Surrogate-model predictions

When a defect pair of an interstitial cobalt atom and an oxygen interstitial in IGZO (InGaZnO$_4$) (space group P2/m, no. 10) (modeled as an ordered alloy) is calculated with estimated DFT-HSE06 (remark: shallow levels aren't counted), the E$_{CBM}$ - E(3+/2+) is 2.7 eV.
We ran surrogate DFT-HSE06 on a defect pair of indium incorporated on the hafnium sublattice and phosphorus incorporated on the oxygen sublattice in baddeleyite-type hafnium oxide and found that its binding energy of the complex for In$_{\mathrm{Hf}}$′ + P$_{\mathrm{O}}^{•••}$ ⇌ (In$_{\mathrm{Hf}}$-P$_{\mathrm{O}}$)$^{••}$ (positive means attraction) is 1.46 eV.
When a defect pair of carbon incorporated on the nitrogen sublattice and antimony incorporated on the gallium sublattice in wurtzite gallium nitride (space group P6$_3$mc, no. 186) is calculated with estimated DFT-HSE06, the binding energy of the complex for neutral pair from neutral constituents (positive means attraction) is 3.96 eV.
When Al on Zr's site next to Zr on O's site in monoclinic ZrO2 (space group P21/c) is calculated with ML-predicted DFT-HSE06 (remark: shallow levels aren't counted), the E(0/-) - E$_{VBM}$ is 4.13 eV.
When a defect pair of a substitutional aluminum atom and a substitutional lanthanum atom in diamond (carbon) is calculated with ML-estimated DFT-HSE06 (remark: shallow levels aren't counted), the E$_{CBM}$ - E(+/0) is 3.91 eV.
We ran estimated DFT-HSE06 on a defect pair of aluminum incorporated on the silicon sublattice and an interstitial nitrogen atom in 4H-silicon carbide and found that its binding energy of the complex for Al$_{\mathrm{Si}}^{×}$ + N$_{\mathrm{i}}^{•}$ ⇌ (Al$_{\mathrm{Si}}$-N$_{\mathrm{i}}$)$^{•}$ (positive means attraction) is 1.39 eV.
When a defect pair of hafnium incorporated on the lanthanum sublattice and scandium incorporated on the lanthanum sublattice in hexagonal lanthanum oxide is calculated with ML-estimated DFT-HSE06, the binding energy of the complex for Hf$_{\mathrm{La}}$′ + Sc$_{\mathrm{La}}^{×}$ ⇌ (Hf$_{\mathrm{La}}$-Sc$_{\mathrm{La}}$)′ (positive means attraction) is 0.3 eV.
When C migration by the interstitial mechanism in Cu2O (space group Pn-3m) (cuprite, charge +4) is calculated with surrogate DFT-r2SCAN, the migration barrier is 1.32 eV.
We ran ML-estimated DFT-HSE06 on Ga on N's site next to Si on B's site in h-BN (space group P63/mmc) and found that its binding energy of the complex for n-type limit, E$_F$ = E$_c$ (positive means attraction) is 0.67 eV.
We ran surrogate DFT-HSE06 on N on O's site next to Sn on Ga's site in β-Ga2O3 (space group C2/m) and found that its binding energy of the complex for N$_{\mathrm{O}}^{••••}$ + Sn$_{\mathrm{Ga}}^{•}$ ⇌ (N$_{\mathrm{O}}$-Sn$_{\mathrm{Ga}}$)$^{•••••}$ (positive means attraction) is -2.04 eV.
We ran ML-predicted DFT-HSE06 on a defect pair of selenium incorporated on the phosphorus sublattice and yttrium incorporated on the indium sublattice in zinc-blende indium phosphide (space group F$\bar{4}$3m, no. 216) and found that its binding energy of the complex for n-type limit, E$_F$ = E$_c$ (positive means attraction) is 0.08 eV.
When a defect pair of carbon incorporated on the aluminum sublattice and zinc incorporated on the aluminum sublattice in 2H-aluminum nitride is calculated with ML-estimated DFT-HSE06 (remark: shallow levels aren't counted), the E(3-/4-) - E$_{VBM}$ is 5.59 eV.
When Ge on Hf's site next to La on Hf's site in HfZrO4 (space group Pc) (an ordered alloy) is calculated with surrogate DFT-HSE06, the binding energy of the complex for Ge$_{\mathrm{Hf}}^{×}$ + La$_{\mathrm{Hf}}^{×}$ ⇌ (Ge$_{\mathrm{Hf}}$-La$_{\mathrm{Hf}}$)$^{×}$ (positive means attraction) is 0.67 eV.
We ran ML-DFT-r2SCAN on Au migration by the interstitial mechanism in WSe2 (space group P63/mmc) (bulk 2H, charge -1) and found that its migration barrier is 1.23 eV.
We ran ML-DFT-r2SCAN on diffusion of the Nb$_{\mathrm{Ti}}$-V$_{\mathrm{Ti}}$ complex in rock-salt titanium carbide (space group Fm$\bar{3}$m, no. 225) and found that its migration barrier is 5.4 eV.
We ran ML-predicted DFT-r2SCAN on diffusion of the Br$_{\mathrm{N}}$-V$_{\mathrm{N}}$ complex in rock-salt titanium nitride (space group Fm$\bar{3}$m, no. 225) and found that its migration barrier is 3.52 eV.
When La on Al's site next to Y on Al's site in θ-Al2O3 (space group C2/m) is calculated with ML-DFT-HSE06, the binding energy of the complex for La$_{\mathrm{Al}}^{•}$ + Y$_{\mathrm{Al}}^{×}$ ⇌ (La$_{\mathrm{Al}}$-Y$_{\mathrm{Al}}$)$^{•}$ (positive means attraction) is 0.2 eV.
We ran ML-DFT-HSE06 on a defect pair of iron incorporated on the zinc sublattice and an interstitial lithium atom in B4 zinc oxide (remark: shallow levels aren't counted) and found that its E(2+/+) - E$_{VBM}$ is 1.17 eV.
When a defect pair of cadmium incorporated on the hafnium sublattice and an interstitial carbon atom in zircon-type hafnium silicate is calculated with estimated DFT-HSE06, the binding energy of the complex for Cd$_{\mathrm{Hf}}$′′ + C$_{\mathrm{i}}^{•}$ ⇌ (Cd$_{\mathrm{Hf}}$-C$_{\mathrm{i}}$)′ (positive means attraction) is 1.62 eV.
We ran surrogate DFT-HSE06 on interstitial bromine diffusion in zinc-blende ZnS (space group F$\bar{4}$3m, no. 216) (q = -1) and found that its migration barrier is 0.75 eV.
When a defect pair of an interstitial chlorine atom and an interstitial vanadium atom in diamond cubic silicon is calculated with surrogate DFT-HSE06, the binding energy of the complex for neutral pair from neutral constituents (positive means attraction) is 1.41 eV.
When a defect pair of magnesium incorporated on the tin sublattice and an interstitial hydrogen atom in rutile tin dioxide (space group P4$_2$/mnm, no. 136) is calculated with ML-DFT-HSE06, the binding energy of the complex for Mg$_{\mathrm{Sn}}$′′ + H$_{\mathrm{i}}^{•}$ ⇌ (Mg$_{\mathrm{Sn}}$-H$_{\mathrm{i}}$)′ (positive means attraction) is 1.41 eV.
When a defect pair of an interstitial copper atom and an interstitial copper atom in low quartz (silica) is calculated with estimated DFT-HSE06, the binding energy of the complex for Cu$_{\mathrm{i}}^{•}$ + Cu$_{\mathrm{i}}^{•}$ ⇌ (Cu$_{\mathrm{i}}$-Cu$_{\mathrm{i}}$)$^{••}$ (positive means attraction) is -0.91 eV.
When a defect pair of nitrogen incorporated on the oxygen sublattice and nitrogen incorporated on the oxygen sublattice in bixbyite yttrium oxide is calculated with ML-predicted DFT-HSE06, the binding energy of the complex for N$_{\mathrm{O}}^{••}$ + N$_{\mathrm{O}}^{••}$ ⇌ (N$_{\mathrm{O}}$-N$_{\mathrm{O}}$)$^{••••}$ (positive means attraction) is 2.32 eV.